formula & space group & functional & result \\
\hline
Mn$_{3}$Pd$_{2}$Cu & P4/mmm & ML-DFT-r2SCAN & cohesion energy 4.0 eV/atom \\
Ag$_{2}$HgSiSeS$_{3}$ & Cm & ML-DFT-r2SCAN & energy harvesting figure of merit in the optimum orientation 3.5 GPa \\
Mg$_{4}$Be$_{3}$Si$_{3}$O$_{12}$S & P$\bar{4}$3n & ML-DFT-r2SCAN & elastic modulus c$_{12}$ 93 GPa \\
Ga$_{2}$GeS & I$\bar{4}$2d & ML-r2SCAN shifted to the HSE06 gap & index of refraction along c at a wavelength of 589 nm 4.0 \\